## body-centered tetragonal In(101)/tetragonal Sr₄As₂O(001) interface
ML-r2SCAN+rVV10 with HSE06 band edges results
remark: this method failed a lab check
p-type barrier height: 1.18 eV